Estimates for ideal, clean interfaces

| Formula | Method | Remark | Work of interfacial separation [J m⁻²] |
|---|---|---|---|
| P-3m1 Ti₂O(10-10) grown on Fm-3m SnTe(110) | estimated r²SCAN+rVV10 | this method failed a lab check: work of separation | 2.5 |
| Pm-3m FeNi₃(111) grown on P6₃/mmc NiSb(0001) | estimated r²SCAN+rVV10 | - | 3.51 |